Machine-learning estimates, not calculations

According to surrogate HSE06, Lu(Zn)–Li(i) in zinc monoxide (ZnO) has an E_b (Fermi level in the middle of the gap, energy released on pairing) of -0.47 eV.
At the surrogate HSE06 level, Ag(Ga)–Sn(Ga) in beta-gallia shows an E_b (neutral pair from neutral constituents, energy released on pairing) of 3.14 eV.
According to estimated HSE06, silicon on the carbon site paired with the vanadium interstitial in 4H-carborundum [P63mc] has an E_b ((Si(C)-vanadium(i))^{3+} formed from Si(C)^{0} + vanadium(i)^{3+}, energy released on pairing) of 1.35 eV.
According to ML-HSE06, B(Sn)–Ca(Sn) in rutile tin(IV) oxide [P42/mnm] has an E_b ((B(Sn)-Ca(Sn))^{-} formed from B(Sn)^{0} + Ca(Sn)^{-}, energy released on pairing) of 1.53 eV.
At the ML-HSE06 level, Fe(Hf)–Ni(i) in hafnium(IV) silicate (HfSiO4) [I41/amd] shows an E_b (Fermi level in the middle of the gap, energy released on pairing) of 1.54 eV.
According to surrogate HSE06, P(N)–C(i) in gallium mononitride (GaN) has an E_b ((P(N)-C(i))^{3+} formed from P(N)^{+} + C(i)^{2+}, energy released on pairing) of 0.99 eV.
At the ML-estimated HSE06 level, Mo(Hf)–Ti(Hf) in m-hafnium dioxide shows an E_b ((Mo(Hf)-Ti(Hf))^{3-} formed from Mo(Hf)^{-} + Ti(Hf)^{2-}, energy released on pairing) of -0.37 eV.
At the estimated HSE06 level, B on Ga's site next to I on As's site in zinc-blende GaAs [F-43m] shows an E_b ((B(Ga)-I(As))^{0} formed from B(Ga)^{0} + I(As)^{0}, energy released on pairing) of 0.31 eV.
According to ML-HSE06, Re(Si)–Zr(Si) in beta-trisilicon tetranitride has an E_b ((Re(Si)-Zr(Si))^{-} formed from Re(Si)^{-} + Zr(Si)^{0}, energy released on pairing) of 0.8 eV.
According to estimated HSE06, S on C's site next to vanadium (V, which isn't a vacancy) on C's site in C [Fd-3m] has an E_b ((S(C)-vanadium(C))^{0} formed from S(C)^{0} + vanadium(C)^{0}, energy released on pairing) of 2.24 eV.
According to ML-predicted HSE06, Sn(Mg)–Zn(Mg) in magnesium monoxide (MgO) has an E_b (neutral pair from neutral constituents, energy released on pairing) of 0.26 eV.
According to ML-HSE06, Cr(i)–Cr(i) in elemental silicon (Si) has an E_b ((Cr(i)-Cr(i))^{0} formed from Cr(i)^{0} + Cr(i)^{0}, energy released on pairing) of 0.98 eV.